ML estimates for possibly hypothetical materials (not first-principles results):

* tetragonal FePt (101) on cubic NiMnSb (111): ML-r²SCAN+rVV10 contact potential 1.12 eV